ML-r2SCAN meta-GGA predicts that LaVAg6Bi [C2/m] has a Drude plasma frequency of 2.57 eV.
ML-r²SCAN+rVV10 with HSE06 band edges predicts that a Pm3̄m SrTiO₃(110)/Pnma CaSnO₃(010) junction has an Ev(SrTiO₃) - Ev(CaSnO₃) of 0.59 eV.